Q: What does ML-r2SCAN+U and HSE06 give for CaNa2O4 [No. 20]?
A: The largest longitudinal g is 10 mV m/N.

Task: estimate the ML-r2SCAN+U and HSE06 result for MoO4W [No. 26].
Answer: largest longitudinal g 23 mV m/N

Task: estimate the ML-r²SCAN result for O7RaSb2Sc2 [No. 155].
Answer: largest longitudinal g 50 mV m/N

Q: What does ML-r2SCAN+U and HSE06 give for Cd2MnGe2O7 [P-421m]?
A: The largest longitudinal g is 24 mV m/N.

Task: estimate the ML-r2SCAN+U and HSE06 result for barium gallate [No. 36].
Answer: largest longitudinal g 91 mV m/N

Task: estimate the ML-r2SCAN+U and HSE06 result for Sc2RhCrO6 [R3].
Answer: largest longitudinal g 39 mV m/N

Task: estimate the ML-r2SCAN and HSE06 result for FeO6Y3 [No. 5].
Answer: largest longitudinal g 8 mV m/N

Q: What does ML-r2SCAN+rVV10 and r2SCAN give for HgSSn [No. 156]?
A: The largest longitudinal g is 356 mV m/N.

Q: What does ML-r2SCAN and HSE06 give for Gd3O12Sb5 [No. 217]?
A: The largest longitudinal g is 21 mV m/N.

Q: What does ML-r2SCAN+U and HSE06 give for Mo2O13V4 [No. 1]?
A: The largest longitudinal g is 73 mV m/N.

Q: What does ML-r2SCAN+rVV10 and PBEsol+U give for AlInMnS4 [No. 82]?
A: The largest longitudinal g is 64 mV m/N.

Q: What does ML-r2SCAN+U and HSE06 give for Y3RhO7 [C2221]?
A: The largest longitudinal g is 6 mV m/N.

Task: estimate the ML-r²SCAN result for P11Zn3 [No. 8].
Answer: largest longitudinal g 19 mV m/N

Task: estimate the ML-r²SCAN result for Sc2AlO3N [I4mm].
Answer: largest longitudinal g 26 mV m/N

Q: What does ML-r2SCAN+U and HSE06 give for AsO5W [No. 19]?
A: The largest longitudinal g is 20 mV m/N.

Q: What does ML-r2SCAN+U and HSE06 give for Mg2FeOsO6 [R3]?
A: The largest longitudinal g is 33 mV m/N.